Machine-learning estimates, not calculations

Crystal & Theory & Remark & Result \\
\hline
Pm-3m CuAu3(110) on I4/mmm In(001) & surrogate r²SCAN+rVV10 & - & work of separation per unit area 2.27 J/m² \\
trigonal silica(10$\bar{1}$0) covered by orthorhombic Nb$_3$B$_4$(001) & surrogate r²SCAN+rVV10 & this method failed a lab check: work of separation & work of separation per unit area 3.4 J/m² \\
monoclinic niobium diantimonide (20$\bar{1}$) covered by hexagonal manganese arsenide (10$\bar{1}$0) & surrogate r²SCAN+rVV10 & - & work of separation per unit area 1.22 J/m² \\
La(001) on VB(111) (CrB structure) & surrogate r²SCAN+rVV10 & this method has passed no lab check, and failed one on pairs that react & interface separation energy 2.89 J/m² \\
tetragonal V$_8$N(110) covered by orthorhombic scandium monogermanide (010) & surrogate r²SCAN+rVV10 & - & work of separation per unit area 2.94 J/m² \\
Ce(111) on ZnWO4(010) (wolframite structure) & surrogate r²SCAN+rVV10 & this method failed a lab check: a work of adhesion's change between two substrates & interface separation energy 2.04 J/m² \\
B2 ErMg(111) covered by CsCl-type HoHg(111) & surrogate r²SCAN+rVV10 & - & work of separation per unit area 2.83 J/m² \\
CrB-structured niobium monoboride (111)–copper(111) interface & surrogate r²SCAN+rVV10 & this method has passed no lab check, and failed one on pairs that react & interface separation energy 3.52 J/m² \\
rhombohedral RbLuSe$_2$(10$\bar{1}$4) covered by fcc gold(111) & surrogate r²SCAN+rVV10 & this method failed a lab check: work of separation & work of separation per unit area 0.78 J/m² \\
N-terminated tantalum nitride (11$\bar{2}$1) (ε-TaN type)–strontium(111) interface & surrogate r²SCAN+rVV10 & this method has passed no lab check, and failed one on pairs that react & interface separation energy 2.33 J/m² \\
MAX-phase Ti$_2$GaN(0001) covered by tetragonal V$_3$B$_2$(110) & surrogate r²SCAN+rVV10 & - & work of separation per unit area 5.76 J/m² \\
I41/amd Sn(101) on R-3m MgCN2(11-20) & surrogate r²SCAN+rVV10 & this method failed a lab check: work of separation & work of separation per unit area 0.4 J/m² \\
rhombohedral RbYS$_2$(0001) covered by hexagonal nickel nitride (11$\bar{2}$1) & surrogate r²SCAN+rVV10 & this method failed a lab check: work of separation & work of separation per unit area 0.42 J/m² \\
I41/amd Mo2N(001) on Pnnm Pd2B(010) & surrogate r²SCAN+rVV10 & - & work of separation per unit area 2.73 J/m² \\
orthorhombic silicon disulfide (100) covered by trigonal ThCu$_2$P$_2$(0001) & surrogate r²SCAN+rVV10 & - & work of separation per unit area 0.27 J/m² \\
bcc cesium(100) covered by tetragonal niobium arsenide (101) & surrogate r²SCAN+rVV10 & - & work of separation per unit area 1.41 J/m² \\